In place of calculations or measurements, all entries below give a machine-learned model's estimate of what the named method would yield. Some random noise has been added.

Note that the surrogate HSE06 defect-pair binding energy for one Ni atom in place of a host Si atom as a nearest neighbour of the V_Si defect in SiGe, ordered as zinc blende (the real alloy is random) (remark: all defects neutral) is 0.6 eV.
The segregation energy (final minus initial energy as the dopant leaves the semiconductor interior for the best interface site) for an interface between Er5Si3 (Mn5Si3 type) and Si(001) containing an interstitial Mn atom (remark: an idealized interface), according to surrogate r2SCAN, is -1.82 eV.
Using surrogate HSE06, we find that the defect-defect binding energy for vanadium at an interstitial site as a nearest neighbour of the Zr_i defect in rock-salt MgO (remark: all defects neutral) is about 4.3 eV.
The entry for an extra Ti atom between lattice sites at the interface that Si(001) forms with amorphous In0.9P0.1O1.6 (remark: an idealized interface; a learned potential made the glass) records the surrogate r2SCAN interfacial dopant segregation energy as -2.3 eV.
If you need the work of separation (relaxed, with the impurity staying on whichever surface gives the lower energy) for a film of CuZn(110) on FeSi-type CoSi(110) with C at an areal density of 2.8 nm^-2 at the interface (remark: this method has passed no lab check, and failed one on pairs that react), surrogate r2SCAN+rVV10 gives about 2.5 J/m2.
With exchange and correlation described by surrogate r2SCAN+rVV10, the work of adhesion (energy per area to part the interface into relaxed surfaces, leaving the impurity where the energy is lower) for the Cu(111)/BaO-ended BaZrO3(001) (cubic perovskite structure) boundary decorated with 0.15 ML of Mn (remark: this method failed a lab check: a work of adhesion's change between two substrates) is 1.3 J/m².
For Se at a site normally held by O immediately neighbouring substitutional Na on the N site in Si2N2O, the pair stabilization energy (energy saved by combining two neutral defects into a neutral complex) expected from surrogate HSE06 is about 0.6 eV.
When a pair of adjacent defects in bulk 2H-MoS2 comprising Pd at an interstitial site and Zr on the Mo sublattice (remark: all defects neutral) is treated with surrogate HSE06, the defect-pair binding energy is about 1.3 eV.
As for B at an interstitial site trapped by a dopant-vacancy complex of composition S3V in germanium (remark: all defects neutral), the incremental interstitial binding energy with surrogate HSE06 comes out at 2.3 eV.
The predicted segregation energy per atom (most stable interface position minus a position inside the semiconductor) for As occupying one Si site at the junction of Gd (hcp) and SiGe(001) (remark: an idealized interface), using surrogate r2SCAN, is -2.9 eV.
With exchange and correlation described by surrogate r2SCAN, the interface segregation energy (referenced to the dopant inside the semiconductor, negative if the best interface site attracts it) for a single vanadium interstitial where HfGe2 meets Si(001) (remark: an idealized interface) is -1.6 eV.
With surrogate HSE06, the binding energy (neutral pair relative to its separate neutral parts, positive if bound) for the nearest-neighbour configuration of an extra Sc atom between lattice sites and Ga on a host lattice site in silicon is 1.8 eV.
The surrogate r2SCAN value of the segregation energy per atom (most stable interface position minus a position inside the semiconductor) for C at an interstitial site at the interface between Pt2Si and Si(111) (remark: an idealized interface) is -0.8 eV.
